Task: estimate the ML-r2SCAN+U result for Ca₂W₃O₈ [No. 2].
Answer: hole density of states mass 8 m_e

Q: What does ML-r2SCAN+rVV10 give for RbSm₂CuSe₄ [No. 63] (T = 300 K)?
A: The lattice thermal diffusivity is 1.4 mm²/s.